* amorphous Sb18Ga5Te56S21: ML-r2SCAN+D3 (remark: a learned potential made the glass) estimated energy gap excluding band tails 0.99 eV
* BeAl3As3S (Pmn2_1): ML-HSEsol (remark: without LO-TO splitting) top zone-centre optical mode 537 cm-1
* non-crystalline Ga18Ge16As20Te46 (at.%): ML-DFT-HSE06 (remark: a learned potential made the glass) estimated energy gap excluding band tails 1.49 eV
* SrCa2Y6O12 (P-6): ML-DFT-r2SCAN electron band mass 0.84 m_0
* monolayer Sb2Te3/HfN(100) interface: ML-r2SCAN+rVV10 with HSE06 band edges (remark: this method failed a lab check) n-type Schottky barrier height -0.41 eV
* a-Ti0.7Si0.3O2 in contact with monolayer MoSe2: ML-r2SCAN with hybrid band edges (remark: a learned potential made the glass; this method failed a lab check) conduction-band offset ΔEc (insulator minus the semiconductor) 0.41 eV
* stack with a mixed oxide of niobium (75%) and lead (25%) between amorphous SiO2 and amorphous HfO2: ML-DFT-r2SCAN (remark: a learned potential made the glass; this method failed a lab check; the HfO2 is largely crystalline) ΔVth -0.364 V
* film of cubic Pt(110) on tetragonal CuBSe2(101): ML-r2SCAN+rVV10 (remark: this method failed a lab check) work of separation 2.27 J m-2
* non-crystalline Si0.86Ba0.14O1.62N0.16: ML-r2SCAN+rVV10 (remark: a learned potential made the glass) formation energy E_f -2.83 eV/atom
* La3SbO (Pm-3m): ML-r2SCAN+rVV10 formation energy from the elements -1.81 eV/atom
* Ba4Np2V9Mo2O35 (P21/c): ML-r2SCAN+U electron band mass 18.2 m_0
* GeTc2O6 (Pbcn), (010) surface: ML-DFT-r2SCAN E_vac − E_VBM 6.46 eV